Predictions of a model fitted to DFT for possibly hypothetical materials (not first-principles results)

ML-r²SCAN+rVV10 predicts that the (0001) surface of Nb3In14Sb7P9 in R-3m has a surface energy per unit area of 0.53 J m⁻².